Estimates, from a fitted model

Columns: ML-estimated thermal conductivity [W/(m K)]; ML-estimated Debye temperature [kelvins]; ML-estimated modulus of compression [GPa]; ML-estimated highest phonon frequency [cm⁻¹]; ML-estimated isotropic shear modulus [GPa]
potassium silver sulfide K3AgS2, 1.46, 195, 21.3, 283, 9
Mg2Ge0.34Si0.66, 3.99, 534, 54, 283, 47
Mg3Mn3Si3As8, 3.14, 292, 61, 412, 31
Y2Fe2B2O9, 6.1, 580, 169, 1188, 72
CuSbSCl2, 0.95, 228, 35.3, 353, 17
MgAsO (space group P4/nmm), 5.7, 396, 69, 583, 40
CeTeF, 2.12, 249, 69, 262, 34
Zn13In2S9Se7, 3.03, 276, 62, 343, 28
W0.3Ta0.7C0.93, 30.8, 561, 354, 631, 210
ruthenium iridium oxide Ru0.9Ir0.1O2, 25.7, 543, 280, 737, 100
Tl3SbSe3, 0.318, 107, 19.2, 204, 6.4
Cu3BiTe3.9Se0.1, 5.5, 171, 44.7, 184, 16
zinc germanide Zn2Ge, 21.4, 321, 71, 188, 36
cubic rubidium calcium magnesium fluoride RbCa0.5Mg0.5F3 (space group Pm-3m, no. 221), 2.98, 411, 60, 469, 37
calcium zinc arsenide Ca2ZnAs2, 2.11, 326, 53, 250, 34
Ga3Si2S6, 3.12, 267, 26.8, 573, 17
rubidium lithium telluride RbLi5Te3, 1.99, 229, 22.0, 344, 15
LaSbP2O, 2.39, 280, 64, 584, 33
CuSbTe2, 3.47, 186, 37.7, 171, 19
cesium gallium oxide Cs3GaO3, 0.85, 181, 34.6, 613, 13
Cu0.75Ag0.2AlTe1.8Se0.2, 1.53, 222, 53, 337, 23
Rb3AlAs2 (space group P21/c), 0.85, 156, 18.6, 382, 7.9
magnesium cobalt hafnium oxide Mg3Co2Hf3O12, 3.63, 517, 171, 759, 90
Ba3Se4, 0.81, 181, 35.7, 199, 17
magnesium germanium phosphide (MgGeP2), 21.5, 400, 71, 404, 33
Li5Ga2AgS6, 1.57, 332, 43.5, 464, 22
LiSn2SbSe6, 0.70, 184, 30.0, 307, 15
Ba3BP3, 1.32, 215, 32.9, 908, 18
cubic manganese zinc selenide MnZn6Se7 (space group F-43m, no. 216), 3.98, 251, 63, 241, 25
LiY0.72Lu0.28F4 (space group I41/a), 4.53, 404, 83, 481, 36
KSF5, 1.05, 194, 10.7, 727, 5.5
YPdP, 3.08, 323, 119, 284, 57